Rough figures, taken from calculations and perturbed at random.

Entry for 1L-phosphorene/1L-MoSeS (remark: this method failed a lab check: barrier for holes): approximate r²SCAN+rVV10 with HSE06 band edges valence band offset ΔE_v (positive if lower in the top layer) = -0.6 eV.
Note on Na_i migration in WS2 (P6_3/mmc, bulk 2H, singly positive) (remark: r2SCAN's barrier changed by -0.16 eV from the smaller supercell to the larger, so it may not be converged in the cell's size): migration barrier in the (0 0 1) plane with approximate r²SCAN is 1.35 eV.
In the case of a nearest-neighbor Sn_Hf–O_i pair in baddeleyite-type HfO2, the metastable double acceptor level (-1/-2) below E_c from approximate HSE06 is about 3.8 eV.
According to approximate HSE06, the metastable acceptor level (0/-1) below E_c for a nearest-neighbor Ca_Y–N_O pair in cubic Y2O3 (Ia-3) equals 3.73 eV.
Property: energy of segregation from the bulk; system: Se_Ge at the a-Ti0.50(Si,Ge)0.50/Si0.5Ge0.5 interface (wide sample 3, plane 1, site 6, neighbors: 3 Ti, 3 Ge, 2 Si); approximate r²SCAN (VASP, unrelaxed) value: -1.88 eV.
